A fitted model's guesses.

| crystal | space group | case | functional | remark | result |
|---|---|---|---|---|---|
| Cu2ZnO2 | I4/mmm | - | ML-r2SCAN0 | - | predicted band-gap energy 2.82 eV |
| yellow TlI(111) on tetragonal BaTiO3(210) | - | - | ML-r2SCAN+rVV10 with HSE06 band edges | - | valence band offset of the film with respect to the substrate 1.39 eV |
| Ba13Sn3Pd4O27(110) surface | No. 6 | - | ML-r²SCAN | - | VBM depth below vacuum 3.50 eV |
| Ni2(CH2O2N)(BO3) | No. 4 | - | ML-r2SCAN+rVV10 | - | rigidity modulus 23.1 GPa |
| In0.125Al0.75Ga0.125N/In0.375Ga0.625N on Al0.25Ga0.75N(0001) | - | - | ML-HSE06 + SOC | this method failed a lab check | conduction band offset of the second layer with respect to the first layer -1.40 eV |
| InPO4 | No. 63 | Mg replacing In | ML-HSE06 | further charges may be stable | acceptor level (-/0) above E_v 0.66 eV |
| Sm2Pd2O7 | No. 227 | - | ML-HSE06 | 4f levels left out | predicted band-gap energy 2.33 eV |
| SrLa3Fe4Se12 | Pm | - | ML-r2SCAN+U | - | formation energy per atom -1.29 eV atom⁻¹ |
| Cd2InPN4(110) surface | No. 31 | from the bulk band edges | ML-HSE06 | - | VBM depth below vacuum 4.97 eV |
| C18H20O8P2Pb | No. 5 | - | ML-r2SCAN+rVV10 | - | B_0 17.4 GPa |
| Ba3Zr2S7 | Cmcm | - | ML-r2SCAN+rVV10 | - | predicted band-gap energy 0.86 eV |
| Tl2BaSe2 | No. 109 | neutral Ba vacancy defect, under barium-rich conditions | ML-r2SCAN+rVV10 | - | E_form 6.00 eV |
| cubic TiC(100)/tetragonal PbTiO3(100) Schottky contact | - | - | ML-r2SCAN+rVV10 with HSE06 band edges | this method failed a lab check | n-type Schottky barrier height 0.94 eV |
| Cd13In2Se16 | I-42m | (102) surface | ML-r2SCAN+rVV10 | - | specific surface energy 0.50 J/m² |
| ordered In0.75Al0.25As | No. 215 | Be replacing In | ML-HSE06 | further charges may be stable | acceptor level (-/0) above E_v 0.04 eV |
| Sr3VS5 | I4/mcm | - | ML-r2SCAN+D4 | - | B_0 47.0 GPa |
| YVGaGeO7 | P-1 | (001) surface, from the bulk band edges | ML-HSE06 | - | VBM depth below vacuum 6.67 eV |
| Ta14Mn4V4Sn6O49 | No. 51 | - | ML-HSE06 | - | predicted band-gap energy 1.98 eV |
| Fe48CoGe15 | No. 42 | - | ML-r²SCAN | - | ω_p 3.69 eV |
| Ni6Ga5 | No. 12 | - | ML-r²SCAN | - | formation energy per atom -0.35 eV atom⁻¹ |
| SiBaAlOxNy glass (Si:Ba:Al = 47:27:26, O:N = 76:24) | - | - | ML-r2SCAN+rVV10 | a learned potential made the glass | ΔE_form -2.69 eV atom⁻¹ |
| Re3Fe in contact with HfO2 | - | - | ML-r²SCAN | a learned potential made the glass | work per unit area to separate the interface without relaxation 2.75 J/m² |
| TaZnGaAl(001) surface | No. 47 | - | ML-r²SCAN | - | energy of fluorine adsorption with the regularized-restored SCAN (r²SCAN) functional -1.23 eV |
| Ga0.36Ge0.03Te0.61 glass | - | - | ML-r2SCAN with HSE06's shift | a learned potential made the glass; this method failed a lab check | predicted optical band gap E_g from the Tauc plot 0.84 eV |